Surrogate-model predictions

surrogate r2SCAN+rVV10 gives a tetragonal TaAs (001)/monoclinic ScNbO4 (11-1) stack (remark: this method failed a lab check: work of separation) a work of separation of 2.58 J/m².
surrogate r2SCAN+rVV10 predicts that a tetragonal ScPO4 (110)/monoclinic Zn2V2O7 (110) stack has a work of separation of 0.68 J/m².
surrogate r2SCAN+rVV10 gives the Ru (0001)/Mo2N (100) (anti-anatase type) interface (remark: this method has passed no lab check, and failed one on pairs that react) a work of separation of 4.32 J/m².
surrogate r2SCAN+rVV10 gives a cubic V3Si (110)/hexagonal TaSi2 (10-10) stack a work of separation of 5.74 J/m².
surrogate r2SCAN+rVV10 predicts that Immm V3B4(110) on P63/mmc Co(10-10) has a work of separation of 4.39 J/m².
surrogate r2SCAN+rVV10 gives an orthorhombic ZrSi (010)/cubic Sc4C3 (100) stack (remark: this method failed a lab check: work of separation) a work of separation of 2.16 J/m².
surrogate r2SCAN+rVV10 predicts that a trigonal Ti2O (01-11)/fcc Au (100) stack has a work of separation of 3.16 J/m².
surrogate r2SCAN+rVV10 gives a cubic TaC (100)/orthorhombic CrB (010) stack a work of separation of 3.82 J/m².
surrogate r2SCAN+rVV10 predicts that Pm-3n Nb3Au(110) on Pnma GdAlO3(001) (remark: this method failed a lab check: work of separation) has a work of separation of 2.44 J/m².
surrogate r2SCAN+rVV10 gives a cubic YPt3 (100)/hexagonal WSe2 (0001) stack (remark: this method failed a lab check: work of separation) a work of separation of 1.17 J/m².
surrogate r2SCAN+rVV10 predicts that a bcc W (100)/D03 Fe3Si (100) stack has a work of separation of 5.54 J/m².
surrogate r2SCAN+rVV10 predicts that a body-centered tetragonal In (110)/tetragonal V3B2 (100) stack has a work of separation of 2.81 J/m².
surrogate r2SCAN+rVV10 predicts that P63/mmc WB2(0001) on P4/nmm LaOF(101) (remark: this method failed a lab check: work of separation) has a work of separation of 1.46 J/m².
surrogate r2SCAN+rVV10 predicts that a wurtzite-derived Mg2PN3 (100)/tetragonal MgF2 (101) stack has a work of separation of 1.64 J/m².
surrogate r2SCAN+rVV10 gives Ibam Ti6Ge5(010) on Pm-3m Po(100) a work of separation of 1.68 J/m².
surrogate r2SCAN+rVV10 gives a MoSi2-type TaNi2 (110)/rhombohedral SbI3 (0001) stack (remark: this method failed a lab check: work of separation) a work of separation of 1.01 J/m².
surrogate r2SCAN+rVV10 gives P63/m Nb3Se4(10-10) on C2/m NbSb2(001) a work of separation of 1.61 J/m².
surrogate r2SCAN+rVV10 gives the RuAl (110)/VB (111) (CrB type) interface (remark: this method has passed no lab check, and failed one on pairs that react) a work of separation of 4.68 J/m².
surrogate r2SCAN+rVV10 predicts that an α-Ti3SiC2 (10-12)/bcc V (100) stack has a work of separation of 4.6 J/m².
surrogate r2SCAN+rVV10 gives a trigonal Se (10-10)/palmierite-type Ba3P2O8 (0001) stack a work of separation of 0.35 J/m².
surrogate r2SCAN+rVV10 gives a hexagonal Pt2Ge (10-10)/L12 Ni3Si (100) stack a work of separation of 4.45 J/m².
surrogate r2SCAN+rVV10 predicts that a cementite-type Cr3C (010)/tetragonal CuGaSe2 (101) stack (remark: this method failed a lab check: work of separation) has a work of separation of 3.01 J/m².
surrogate r2SCAN+rVV10 predicts that an orthorhombic Zr2Se (110)/orthorhombic GeS (001) stack (remark: this method failed a lab check: work of separation) has a work of separation of 2.62 J/m².
surrogate r2SCAN+rVV10 predicts that a tetragonal Y2Ge2O7 (001)/4H SiC (10-10) stack has a work of separation of 2.25 J/m².
surrogate r2SCAN+rVV10 gives a β-Mo2N (100)/rhombohedral RbTmS2 (10-14) stack (remark: this method failed a lab check: work of separation) a work of separation of 1.34 J/m².
surrogate r2SCAN+rVV10 gives the Cu3Au (111)/Li2CO3 (001) (zabuyelite type) interface (remark: this method failed a lab check: a work of adhesion's change between two substrates) a work of separation of 0.52 J/m².
surrogate r2SCAN+rVV10 gives P6/mmm TaB2(10-11) on R-3 MnTiO3(0001) (remark: this method failed a lab check: work of separation) a work of separation of 1.31 J/m².
surrogate r2SCAN+rVV10 predicts that a hexagonal Pt2B (0001)/trigonal Sc2C (0001) stack has a work of separation of 4.43 J/m².
surrogate r2SCAN+rVV10 gives an orthorhombic SnS (100)/triclinic Bi4O7 (100) stack a work of separation of 0.61 J/m².
surrogate r2SCAN+rVV10 gives the V (110)/TiSi2 (010) (C54 structure) interface (remark: this method has passed no lab check, and failed one on pairs that react) a work of separation of 4.45 J/m².
surrogate r2SCAN+rVV10 predicts that a trigonal Sb2Te (0001)/trigonal SnS2 (0001) stack (remark: this method failed a lab check: work of separation) has a work of separation of 0.27 J/m².
surrogate r2SCAN+rVV10 gives Ca(001) on YAlO3(010) (orthorhombic perovskite structure) (remark: this method failed a lab check: a work of adhesion's change between two substrates) a work of separation of 2.68 J/m².